Estimates, from a fitted model

For each compound: ML-estimated Debye temperature θ_D [K]; ML-estimated mean atomic volume [Å³ per atom]; ML-estimated energy of formation [eV/atom]
ScP₃O₁₀ is 517 13.90 -2.76
NiCa is 279 21.7 -0.10
Ni₀.₇₅₂Rh₀.₂₅Ge₀.₉₇₄Al₀.₀₂₄ is 366 13.80 -0.37
SiAlAs₃ is 339 20.4 -0.29
NaReSe3 is 172 23.5 -0.58
Ni0.3Pd0.7 is 317 13.72 -0.04
Hf₀.₀₄Co₀.₉₆ is 427 11.58 -0.04
SrRbSb is 165 42.1 -0.88
Ni₂AlK₂H₉ is 353 11.74 -0.22
SeNi₁₃ is 414 11.28 -0.05
Eu₂Si₂O₇ (europium disilicate) is 429 12.97 -3.37
LuRu4P2 is 355 14.52 -0.75
CaTeSn3 is 186 29.0 -0.59
CeFe4O12 (space group Im-3) is 488 11.47 -1.66
Mn₂InCe is 245 20.9 -0.28
Pd₂Ti₄O is 312 14.12 -1.19
PdNiS is 268 13.90 -0.39
Zn0.5Cd2.5P2 is 234 22.0 -0.23
Co₄BaGe₁₂ is 349 17.06 -0.21
ErAlFe₂ is 342 16.02 -0.30
Ni15Ir2S15 is 371 14.11 -0.47
PtO₂Al is 488 10.42 -2.17
Er0.7Tb0.3Ni2B2 is 423 11.90 -0.57
LaHf₂Sb₁₄Ru₇ is 282 21.5 -0.46